ML estimates for known or invented materials

Ba5Sr3HfGa2Au3 (Cc) | ML-r2SCAN meta-GGA | interband part of Im ε(ω) at a photon energy of 3 eV 5.03
LaRh2O5 (Pnma) | ML-r2SCAN meta-GGA | interband part of Im ε(ω) at a photon energy of 3 eV 5.34
SrCrGe2PdPt (P-3m1) | ML-r2SCAN meta-GGA | interband part of Im ε(ω) at a photon energy of 3 eV 10.3
Cr2BiPd2Ru2Au (Fm-3m) | ML-r2SCAN meta-GGA | interband part of Im ε(ω) at a photon energy of 3 eV 16.7